Estimated by a model fitted to DFT

Q: What does surrogate HSE06 give for Ta migration by the interstitial mechanism in GaAs [F-43m] (zinc-blende, charge +5)?
A: The migration barrier is 2.41 eV.

Task: estimate the estimated r2SCAN result for Bi_{i} migration in tetragonal tin monoxide [P4/nmm, no. 129] (1- charge state).
Answer: migration barrier 0.79 eV

Task: estimate the ML-estimated r2SCAN result for V_{C}-mediated W_{C} diffusion in 4H-silicon carbide [P6_3mc, no. 186] (neutral charge state).
Answer: migration barrier 4.86 eV

Q: What does ML-predicted HSE06 give for V_{Al}-mediated Mn_{Al} diffusion in aluminum nitride (1+ charge state)?
A: The migration barrier is 3.05 eV.

Q: What does ML-estimated r2SCAN give for V_{O}-mediated As_{O} diffusion in zircon-type ZrSiO4 [I4_1/amd, no. 141] (1- charge state)?
A: The migration barrier is 3.97 eV.

Task: estimate the ML-estimated r2SCAN result for Ni_{i} migration in zircon-type hafnium silicate [I4_1/amd, no. 141] (1+ charge state).
Answer: migration barrier 0.43 eV

Task: estimate the surrogate HSE06 result for V_{Ca}-mediated Sc_{Ca} diffusion in fluorite-type calcium fluoride [Fm-3m, no. 225] (1- charge state).
Answer: migration barrier 2.43 eV

Q: What does ML-predicted HSE06 give for Ni_{i} migration in germanium (1+ charge state)?
A: The migration barrier is 0.2 eV.

Q: What does ML-HSE06 give for V_{Zn}-mediated Fe_{Zn} diffusion in zinc oxide (1- charge state)?
A: The migration barrier is 1.23 eV.

Q: What does ML-r2SCAN give for B_{i} migration in cadmium telluride (neutral charge state)?
A: The migration barrier is 0.72 eV.

Task: estimate the ML-predicted r2SCAN result for B migration by the interstitial mechanism in HfZrO4 [Pc] (ordered ferroelectric, charge +1).
Answer: migration barrier 1.2 eV

Q: What does estimated HSE06 give for Cr_{i} migration in bulk 2H-tungsten diselenide [P6_3/mmc, no. 194] (2+ charge state)?
A: The migration barrier is 1.11 eV.

Task: estimate the ML-predicted HSE06 result for Ta_{i} migration in rhombohedral lanthanum aluminate [R-3c, no. 167] (5+ charge state).
Answer: migration barrier 3.42 eV

Task: estimate the ML-predicted r2SCAN result for Ti_{i} migration in orthorhombic disilicon dinitride oxide [Cmc2_1, no. 36] (4+ charge state).
Answer: migration barrier 1.31 eV

Task: estimate the ML-predicted r2SCAN result for C_{i} migration in rutile germanium dioxide [P4_2/mnm, no. 136] (4+ charge state).
Answer: migration barrier 1.48 eV

Q: What does ML-r2SCAN give for In_{i} migration in monoclinic hafnium oxide [P2_1/c, no. 14] (1+ charge state)?
A: The migration barrier is 2.22 eV.